Rough figures, taken from calculations and perturbed at random.

Result for Al_Ge or Al_Si at the Ge/Si(110) interface (2D concentration of 1.59×10¹⁴ atoms per cm²), approximate DFT (r2SCAN) level, segregation energy (from the interior of Ge): about 0.17 eV.
This section concerns the ZnSe/Zn0.6875Mg0.3125S0.4375Te0.5625 heterojunction on ZnSe(001), whose hole barrier from the first layer into the second in approximate HSE06 with spin–orbit coupling is -0.50 eV.
For the segregation energy from the bulk for S for Ge in plane 1 (site 3, with 3 Ti, 2 Ge and 1 Si as neighbours) at a contact of amorphous Ti0.50(Si,Ge)0.50 on Si0.5Ge0.5, sample 2, the approximate r2SCAN (VASP, relaxed) value is about -2.05 eV.
Applied to BiVO4(010) [C2/c] covered by HfS3(001) [P21/m], approximate r2SCAN+rVV10 with HSE06 band edges gives the conduction offset (film less substrate) as -0.33 eV.
In the case of the O-segregated Σ5(310) boundary in Mo (interstitial position 1), the segregation energy per defect from approximate r2SCAN (VASP, on a learned potential's structure, mesh ang: 32) is -1.78 eV.
In this work, the transition level above valence band (-3/-5) for a N-for-O substitution paired with a Ti-for-Hf substitution (N_O–Ti_Hf) in ferroelectric orthorhombic HfO2 at the approximate hybrid DFT (HSE06) level is 6.16 eV.
For the KTaO3/YScO3 heterojunction on SrTiO3(001) (remark: this method failed a lab check: barrier for electrons), we find the approximate dielectric-dependent hybrid with spin–orbit coupling electron barrier from the first layer into the second to be about 2.93 eV.
Estimated transition level above valence band (-1/-2) for an In-for-Hf substitution paired with a Sc-for-Hf substitution (In_Hf–Sc_Hf) in m-HfO2 (approximate PBE0): 1.22 eV.
According to approximate r2SCAN+rVV10 with HSE06 band edges, the conduction offset (film less substrate) for P-3m1 SrMg2Sb2(10-11) on P21/c La2SiO5(010) equals -0.83 eV.
